Crystal  Space group  Case  Method  Remark  Result
cubic Li3Sb (110) on orthorhombic antiperovskite Sr3SiO (001), lattice match 2  -  -  ML-r2SCAN+rVV10  this method failed a lab check  ideal work of separation 0.89 J/m^2
MgCo2Ga5  I4/mmm  -  ML-DFT (r2SCAN)  -  modulus of rigidity 53 GPa
cubic GaAs (110)/cubic CsBr (100) heterojunction  -  -  ML-r2SCAN+rVV10 with HSE06 band edges  -  valence band offset (GaAs relative to CsBr) 2.02 eV
NaAcGa4S8  Fddd  Ga on Ac's site  ML-r2SCAN with HSE06 band edges  further charges may be stable  (0/−) thermodynamic transition level above the valence band edge 1.82 eV
La4ZnSi3O13  P63  -  ML-DFT (r2SCAN)  -  electron effective mass 0.75 m_0
orthorhombic Sr3NiO4  Pmmn  -  ML-hybrid DFT (HSE06)  -  estimated energy gap 3.20 eV
cubic CoSi2 (111)/cubic AgBr (110) Schottky contact, lattice match 2  -  -  ML-r2SCAN+rVV10 with HSE06 band edges  this method failed a lab check  Ec − EF at the interface 0.93 eV
Bi3Cu on amorphous HfSiO4  -  -  ML-DFT (r2SCAN)  a learned potential made the glass  unrelaxed interfacial separation energy per unit area 0.13 J/m^2
monoclinic CaZrGe2O7  C2  -  ML-DFT (r2SCAN)  -  κL (avg., isotopically pure, 300 K, r2SCAN-BTE) 2.12 W m-1 K-1
triclinic C13H15NO6  P-1  substitutional chlorine on the oxygen site, in the growth that favours it most  ML-r2SCAN with HSE06 band edges  further charges may be stable  E_form (EF at midgap) 1.72 eV
cubic Pu4Ru7Ge6(111) slab  Im-3m  -  ML-RPBE  -  ΔE_ads(CO) at the RPBE level -1.87 eV
rhombohedral BaNi2V2O8(01-12) slab  R-3  -  ML-DFT (r2SCAN)  -  ionisation energy 6.44 eV